Neural-network predictions for materials that may not exist.

Within ML-r2SCAN, triclinic La2CuMoO6 (space group P-1) is found to have a bulk elastic modulus of 137 GPa.
Within ML-r2SCAN, Y2Fe2Ti (space group Immm) is found to have a bulk elastic modulus of 70 GPa.
Within ML-r2SCAN, monoclinic Cr3IrO6F2 (space group C2/m) is found to have a bulk elastic modulus of 178 GPa.
orthorhombic Na3La9In6Si2Se27 (space group Cmmm) was studied in ML-r2SCAN+D4, where its bulk elastic modulus equals 45.2 GPa.